Estimates from a network trained on simulations (not first-principles results).

We ran ML-RPBE on the (111) surface of TaZn7 (space group Fm-3m) and found that its Ead of Cl using RPBE is -1.40 eV.
When the point defect V_Ca in Ca2Ge2As3P (space group No. 5) is calculated with ML-DD-RSH-CAM (remark: further charges may be stable), the E(0/-1) - E_VBM is 0.13 eV.
When Sr2CrHfO7·3H2O (space group No. 146) is calculated with ML-r²SCAN+rVV10, the predicted band gap Eg is 2.81 eV.
We ran ML-r²SCAN on a (010)-oriented surface of Mg2S2O4 (space group No. 33) (from the bulk band edges) and found that its valence band maximum below the vacuum level is 6.31 eV.
We ran ML-r²SCAN+rVV10 on a (001)-oriented surface of SnThS (space group No. 129) and found that its electron work function is 3.52 eV.
We ran an ML model of a dielectric-dependent hybrid+SOC on the β-(Al0.25Ga0.75)2O3–β-(Al0.625Ga0.375)2O3 heterointerface, (−201) orientation, at the in-plane lattice constant of β-In0.5Ga1.5O3 (remark: this method failed a lab check) and found that its ΔEc (β-Al1.25Ga0.75O3 relative to β-Al0.5Ga1.5O3) is 0.65 eV.
When amorphous SiO2/HfO2 with a mixed-oxide dipole layer (50% Dy, 50% Eu) is calculated with ML-r²SCAN (remark: a learned potential made the glass; this method failed a lab check; the HfO2 is largely crystalline), the ΔVth is -0.412 V.
When the pyrochlore Bi2Ru2O7(111)/rhombohedral Bi2Se3(0001) contact is calculated with ML-r²SCAN+rVV10 with HSE06 band edges (remark: this method failed a lab check), the electron injection barrier is -0.92 eV.
We ran ML-r²SCAN on MnSrGeO5 (space group No. 12) and found that its effective mass of electrons is 2.57 m_0.
When Hf3Ca4O10 (space group No. 139) is calculated with ML-r²SCAN+rVV10, the bulk elastic modulus is 161 GPa.
When Ni6Zn5P2 (space group R-3m) is calculated with ML-r²SCAN, the predicted band gap Eg is 0.00 eV.
When a-SiO2/(Po,Zr)Ox/a-HfO2 (interlayer with Po:Zr = 50:50 and 10.9×10¹⁴ cations cm⁻²) is calculated with ML-r²SCAN (remark: a learned potential made the glass; this method failed a lab check; the HfO2 is largely crystalline), the ΔVth is -0.679 V.
We ran ML-r²SCAN on amorphous SiO2/HfO2 with an oxide layer of 75% Sr and 25% Ba (remark: a learned potential made the glass; this method failed a lab check; the HfO2 is largely crystalline) and found that its ΔVth is -1.231 V.
We ran an ML model of the study of a defect (r²SCAN, against HSE06's band edges) on the point defect As_Se in Al2Li2Se3S (space group No. 5) (remark: further charges may be stable) and found that its defect formation enthalpy at mid-gap EF under the growth conditions most favourable to the defect is 1.06 eV.
We ran ML-r²SCAN on a-Li2O-GeO2-SiO2 (36.5 mol% SiO2 and 25.8 mol% Li2O, balance GeO2) (remark: a learned potential made the glass) and found that its static dielectric constant ε0 is 7.00.
When Zr2TiO6 (space group No. 82) is calculated with ML-r²SCAN+U, the effective mass of holes is 2.71 m_0.
When a (001)-oriented surface of Ge4Se7F2 (space group No. 20) is calculated with ML-r²SCAN+rVV10, the surface formation energy is 0.15 J/m^2.
We ran ML-r²SCAN+rVV10 with HSE06 band edges on the fcc Rh(100)/orthorhombic ScAlN2(110) [wurtzite (10-10)] contact (remark: this method failed a lab check) and found that its electron injection barrier is 2.36 eV.
We ran ML-r²SCAN+U on a (20-1)-oriented surface of SnCoBiO5 (space group No. 15) and found that its surface formation energy is 0.77 J/m^2.
When Ga migration by the vacancy mechanism in GaSbS3 (space group Pnma) (charge: 3, path: the easiest) is calculated with ML-r²SCAN+rVV10 on a learned potential's paths, the migration barrier is 1.05 eV.
We ran ML-r²SCAN on MgY on 4H-SiC(000-1) and found that its interfacial energy γ is 0.94 J/m^2.
We ran ML-r²SCAN on the (001) surface of CaCu2Ga (space group Pnma) and found that its electron work function is 3.35 eV.
When a (112)-oriented surface of Cu3Pd4Sb (space group No. 123) is calculated with ML-r²SCAN+rVV10, the surface formation energy is 1.61 J/m^2.
When the point defect F_S in In2Cu2Se3S (space group No. 5) is calculated with ML-HSE (remark: further charges may be stable), the E(0/-1) - E_VBM is 0.95 eV.
When La2YO4Br (space group No. 123) (for T = 300 K) is calculated with ML-r²SCAN, the monoisotopic lattice thermal conductivity is 5.8 W/mK.
We ran ML-r²SCAN on a (112)-oriented surface of TaY4N5 (space group No. 79) and found that its electron work function is 1.88 eV.
When a neutral Mo vacancy in MoCoSi (space group Pnma) (Mo-rich) is calculated with ML-r²SCAN, the energy of formation is 2.15 eV.
We ran ML-r²SCAN+rVV10 on VTi2Li2N5 (space group No. 40) and found that its heat of formation is -1.37 eV atom⁻¹.
We ran ML-HSE06 with spin-orbit coupling where it matters, averaged at 300 K, over all directions on SbAsS (space group No. 92) (carriers: holes) and found that its avg. mh* at the HSE06 level is 0.71 m_0.
We ran ML-r²SCAN on a (10-1)-oriented surface of Pt2Pd3Sc4 (space group No. 12) and found that its surface formation energy is 1.39 J/m^2.
When RuMo2Ge (space group No. 71) is calculated with ML-r²SCAN, the bulk elastic modulus is 258 GPa.
When AlPtMgLi (space group No. 129) is calculated with ML-r²SCAN, the bulk resistivity at room temperature is 7.5 micro-ohm cm.